# ML estimates (not first-principles results)

We ran ML-r²SCANh on Ga2Ge2O7 (space group C2/m) and found that its estimated band gap is 4.44 eV.
When amorphous SiSrON (33.9 at.% Si, 4.6 at.% Sr, 39.3 at.% O and 22.1 at.% N) is calculated with ML-HSE06 (remark: a learned potential made the glass), the estimated gap with tail states is 4.36 eV.